Estimates for ideal, clean interfaces

Calculations on an orthorhombic Pd₇Se₄(010)/orthorhombic Zr₂Se(100) stack with surrogate r2SCAN+rVV10 yield an ideal work of separation (W_sep) of 2.27 J m-2.

With surrogate r2SCAN+rVV10, we obtain for an antifluorite Ir₂P(111)/cubic BaF₂(111) stack (remark: this method failed a lab check: work of separation) an ideal work of separation (W_sep) of 0.44 J m-2.

Calculations on a chalcopyrite AgGaTe₂(101)/tetragonal YPO₄(100) stack with surrogate r2SCAN+rVV10 yield an ideal work of separation (W_sep) of 0.29 J m-2.

With surrogate r2SCAN+rVV10, we obtain for an orthorhombic Pd₃Te₂(010)/orthorhombic Sb₂S₃(101) stack (remark: this method failed a lab check: work of separation) an ideal work of separation (W_sep) of 0.81 J m-2.

Calculations on a tetragonal SrNb₄O₆(001)/orthorhombic SrHfO₃(010) stack with surrogate r2SCAN+rVV10 (remark: this method failed a lab check: work of separation) yield an ideal work of separation (W_sep) of 2.93 J m-2.

With surrogate r2SCAN+rVV10, we obtain for a monoclinic HfO₂(111)/rock-salt LuN(100) stack an ideal work of separation (W_sep) of 1.06 J m-2.

Calculations on Pm-3m PdCu3(100) on P6/mmm YCu5(0001) with surrogate r2SCAN+rVV10 yield an ideal work of separation (W_sep) of 3.71 J m-2.

Calculations on an orthorhombic CaAg(010)/cubic Fe(110) stack with surrogate r2SCAN+rVV10 yield an ideal work of separation (W_sep) of 2.26 J m-2.

Calculations on Ir(001) on top of ZnWO₄(010) with surrogate r2SCAN+rVV10 (remark: this method failed a lab check: a work of adhesion's change between two substrates) yield a separation work of 1.13 J m-2.

Calculations on a tetragonal CoSn₂(100)/γ′-Cu₃Al(021) stack with surrogate r2SCAN+rVV10 yield an ideal work of separation (W_sep) of 1.92 J m-2.

With surrogate r2SCAN+rVV10, we obtain for an orthorhombic NbB(010)/cubic LaNi₂(100) stack an ideal work of separation (W_sep) of 3.66 J m-2.

With surrogate r2SCAN+rVV10, we obtain for a tetragonal Hf₅Te₄(110)/orthorhombic TiSi(110) stack an ideal work of separation (W_sep) of 1.4 J m-2.